Surrogate-model predictions

Within ML-r2SCAN+rVV10, an AuSn<sub>4</sub>(001) (Ccce)/Ti<sub>2</sub>O(10-10) (P-3m1) junction is found to have a separation work of 3.02 J m⁻². Within ML-r2SCAN+rVV10, a Pd(100) (Fm-3m)/TiW(110) (Fd-3m) [bcc (110)] junction is found to have a separation work of 5.35 J m⁻². C2/m NbTe2(20-1) on F-43m InP(110) was studied in ML-r2SCAN+rVV10 (remark: this method failed a lab check: work of separation), where its separation work equals 0.33 J m⁻². Within ML-r2SCAN+rVV10, the LiTaO<sub>3</sub>(10−10)/La(001) interface (remark: this method failed a lab check: a work of adhesion's change between two substrates) is found to have an ideal work of separation (W<sub>sep</sub>) of 1.54 J m⁻². Within ML-r2SCAN+rVV10, a Ta<sub>2</sub>C(01-11) (P-3m1)/MgAg(110) (Pm-3m) junction is found to have a separation work of 2.39 J m⁻². a Mn<sub>2</sub>Au(110) (I4/mmm)/PdTe(10-10) (P6<sub>3</sub>/mmc) junction was studied in ML-r2SCAN+rVV10, where its separation work equals 1.55 J m⁻². a TaIr<sub>3</sub>(100) (Pm-3m)/LiF(100) (Fm-3m) junction was studied in ML-r2SCAN+rVV10 (remark: this method failed a lab check: work of separation), where its separation work equals 1.01 J m⁻². Within ML-r2SCAN+rVV10, a HfTe<sub>2</sub>(0001) (P-3m1)/CuInSe<sub>2</sub>(110) (I-42d) junction (remark: this method failed a lab check: work of separation) is found to have a separation work of 0.21 J m⁻². Pnma Co2Si(100) on P212121 BaGeO3(001) was studied in ML-r2SCAN+rVV10 (remark: this method failed a lab check: work of separation), where its separation work equals 1.31 J m⁻². Within ML-r2SCAN+rVV10, P4/nmm BaHBr(001) on Pbcm PbO(100) is found to have a separation work of 0.19 J m⁻². P63/mmc Ru(10-11) on Cmc21 MoP2(010) was studied in ML-r2SCAN+rVV10, where its separation work equals 3.73 J m⁻². a BaTiO<sub>3</sub>(100) (Amm2)/InS(100) (Pnnm) junction was studied in ML-r2SCAN+rVV10, where its separation work equals 0.64 J m⁻².